Surrogate-model predictions

1. tetragonal Rb2HgO2(110) grown on monoclinic PbTi3O7(100): ML-r2SCAN+rVV10 ideal work of separation 0.74 J/m²
2. L12 CuAu3(111) grown on tetragonal W5Si3(110): ML-r2SCAN+rVV10 ideal work of separation 3.31 J/m²
3. tetragonal W5Si3(100) grown on rock-salt TbN(100): ML-r2SCAN+rVV10 (remark: this method failed a lab check: work of separation) ideal work of separation 2.47 J/m²
4. Fd-3m LaPt2(100) on P63/mmc Zr(0001): ML-r2SCAN+rVV10 ideal work of separation 3.57 J/m²
5. rhombohedral Ti2O3(11-20) grown on TaN(11-20) [P-62m]: ML-r2SCAN+rVV10 ideal work of separation 2.73 J/m²
6. F-43m BP(111)B on I4/mmm Bi2O2Se(112): ML-r2SCAN+rVV10 ideal work of separation 1.6 J/m²
7. hexagonal BN(0001) grown on cubic SrN2O6(111): ML-r2SCAN+rVV10 ideal work of separation 0.27 J/m²
8. rutile CoF2(101) grown on olivine-type BeAl2O4(100): ML-r2SCAN+rVV10 ideal work of separation 1.78 J/m²
9. Pd(001) on Zr-ended ZrB2(0001) (aluminium diboride structure): ML-r2SCAN+rVV10 (remark: this method has passed no lab check, and failed one on pairs that react) ideal work of separation 5.73 J/m²
10. I4/mcm TiSb2(112) on Fd-3m NdMg2(111): ML-r2SCAN+rVV10 ideal work of separation 2.17 J/m²
11. Pnma Fe3C(010) on Fm-3m Au(110): ML-r2SCAN+rVV10 ideal work of separation 3.54 J/m²
12. monoclinic Al2O3(100) grown on ilmenite-type CaSnO3(01-12): ML-r2SCAN+rVV10 ideal work of separation 1.74 J/m²